{"compound": "monoclinic Y2ZrRuI7F7", "space_group": "P2_1, No. 4", "method": "ML-r2SCAN meta-GGA", "total intensity of the IR-active modes [km/mol]": 5496}
{"compound": "cubic Rb2PdF6", "space_group": "Fm-3m, No. 225", "method": "ML-r2SCAN meta-GGA", "total intensity of the IR-active modes [km/mol]": 1076}
{"compound": "orthorhombic Nb5Al3Ga2O20", "space_group": "Cmm2, No. 35", "method": "ML-r²SCAN+U and HSE06", "total intensity of the IR-active modes [km/mol]": 39169}
{"compound": "monoclinic Y6TiO8(AsO4)2", "space_group": "C2, No. 5", "method": "ML-r2SCAN meta-GGA", "total intensity of the IR-active modes [km/mol]": 20437}
{"compound": "rhombohedral Ac6MoO12", "space_group": "R-3, No. 148", "method": "ML-r²SCAN and HSE06", "total intensity of the IR-active modes [km/mol]": 21515}
{"compound": "tetragonal Li2WS4", "space_group": "I-42m, No. 121", "method": "ML-r²SCAN+rVV10 and r²SCAN", "total intensity of the IR-active modes [km/mol]": 1732}
{"compound": "CaGe3As5O12F15", "space_group": "Pnma", "method": "ML-r2SCAN meta-GGA", "total intensity of the IR-active modes [km/mol]": 10885}
{"compound": "trigonal LaHfSbO6", "space_group": "P-31c, No. 163", "method": "ML-r2SCAN meta-GGA", "total intensity of the IR-active modes [km/mol]": 7715}
{"compound": "Sr2CrO3", "space_group": "Immm", "method": "ML-r2SCAN meta-GGA", "total intensity of the IR-active modes [km/mol]": 4179}
{"compound": "orthorhombic CaNiVO(SO4)2", "space_group": "Pnma, No. 62", "method": "ML-r²SCAN+U and HSE06", "total intensity of the IR-active modes [km/mol]": 9843}
{"compound": "H(BF4)2", "space_group": "C2/c", "method": "ML-r²SCAN+U and HSE06", "total intensity of the IR-active modes [km/mol]": 6562}
{"compound": "rhombohedral LiErSe2", "space_group": "R-3m, No. 166", "method": "ML-r2SCAN meta-GGA", "total intensity of the IR-active modes [km/mol]": 1471}
{"compound": "RbCeMnTeO6", "space_group": "R3", "method": "ML-r²SCAN+U and HSE06", "total intensity of the IR-active modes [km/mol]": 7248}
{"compound": "tetragonal CaAl2HfO6", "space_group": "P4/mmm, No. 123", "method": "ML-r²SCAN and HSE06", "total intensity of the IR-active modes [km/mol]": 8965}
{"compound": "Ca2LuSbO6", "space_group": "R3", "method": "ML-r2SCAN meta-GGA", "total intensity of the IR-active modes [km/mol]": 7795}
{"compound": "rhombohedral NaRhO2", "space_group": "R-3m, No. 166", "method": "ML-r2SCAN meta-GGA", "total intensity of the IR-active modes [km/mol]": 1783}
{"compound": "CsLi2Sb", "space_group": "Fm-3m", "method": "ML-r2SCAN meta-GGA", "total intensity of the IR-active modes [km/mol]": 964}
{"compound": "Y2ScInS6", "space_group": "R3", "method": "ML-r2SCAN meta-GGA", "total intensity of the IR-active modes [km/mol]": 6616}
{"compound": "orthorhombic BaCaTa2O7", "space_group": "Immm, No. 71", "method": "ML-r2SCAN meta-GGA", "total intensity of the IR-active modes [km/mol]": 15754}
{"compound": "Rb2Sc2Au2Se5", "space_group": "P-4", "method": "ML-r2SCAN meta-GGA", "total intensity of the IR-active modes [km/mol]": 2181}
{"compound": "tetragonal AgMg2AlO4", "space_group": "I-42m, No. 121", "method": "ML-r²SCAN+rVV10 and r²SCAN", "total intensity of the IR-active modes [km/mol]": 4238}
{"compound": "monoclinic CsC2AlH6O2", "space_group": "C2/c, No. 15", "method": "ML-r2SCAN meta-GGA", "total intensity of the IR-active modes [km/mol]": 2062}
{"compound": "orthorhombic MgCrO4", "space_group": "Pnma, No. 62", "method": "ML-r2SCAN meta-GGA", "total intensity of the IR-active modes [km/mol]": 3616}
{"compound": "Cs2PbTe2", "space_group": "P-1", "method": "ML-r2SCAN meta-GGA", "total intensity of the IR-active modes [km/mol]": 395}
{"compound": "orthorhombic TlLiTe", "space_group": "Pnma, No. 62", "method": "ML-r2SCAN meta-GGA", "total intensity of the IR-active modes [km/mol]": 905}
{"compound": "monoclinic CaMnSiGeTe6", "space_group": "P2_1/m, No. 11", "method": "ML-r²SCAN+rVV10 and r²SCAN", "total intensity of the IR-active modes [km/mol]": 2001}
{"compound": "monoclinic PbMn2I6", "space_group": "C2/m, No. 12", "method": "ML-r²SCAN+U+rVV10 and HSE06", "total intensity of the IR-active modes [km/mol]": 1055}
{"compound": "monoclinic Mg2AlTe4PS", "space_group": "Pc, No. 7", "method": "ML-r²SCAN+rVV10 and r²SCAN", "total intensity of the IR-active modes [km/mol]": 2792}
{"compound": "LaY7Al8Sn8O40", "space_group": "Pbam", "method": "ML-r2SCAN meta-GGA", "total intensity of the IR-active modes [km/mol]": 32244}
{"compound": "rhombohedral La3BiS6", "space_group": "R-3, No. 148", "method": "ML-r²SCAN+rVV10 and r²SCAN", "total intensity of the IR-active modes [km/mol]": 6086}
{"compound": "monoclinic SmO(OH)", "space_group": "P2_1/m, No. 11", "method": "ML-r²SCAN and HSE06", "total intensity of the IR-active modes [km/mol]": 2312}
{"compound": "orthorhombic AgInTeSe", "space_group": "I2_12_12_1, No. 24", "method": "ML-r²SCAN+rVV10 and r²SCAN", "total intensity of the IR-active modes [km/mol]": 484}